Formula & Symmetry & Functional & εs \\
\hline
ZnBa2SbAs & Cmc21, orthorhombic & ML-r2SCAN and r2SCAN+rVV10 & 17.7 \\
Al4GeTe4 & I-4 & ML-HSEsol & 10.0 \\
Pb4SrSe5 & I4/m, tetragonal & ML-r2SCAN and r2SCAN+rVV10 & 97 \\
Ti3Ba2O8 & Cm, monoclinic & ML-r2SCAN meta-GGA & 46.9 \\
V2B2O5 & P-1, triclinic & ML-r2SCAN+U+rVV10 and HSE06 & 6.45 \\
Ga4Na3KSe6 & C2/m, monoclinic & ML-r2SCAN and r2SCAN+rVV10 & 11.3 \\
SnO5Se & C2/c, monoclinic & ML-r2SCAN+U and HSE06 & 8.0 \\
Y2SiO5 & C2/c, monoclinic & ML-r2SCANh & 10.5 \\
W2Ca2CdBa3O12 & P1, triclinic & ML-r2SCAN meta-GGA & 26.2 \\
SnTeSe & P-43m, cubic & ML-r2SCAN meta-GGA & 12.6 \\
Pu3CrK2O12 & C2/m, monoclinic & ML-r2SCAN meta-GGA & 15.9 \\
ZnCu2GeS4 & I-42m, tetragonal & ML-r2SCAN meta-GGA & 10.4 \\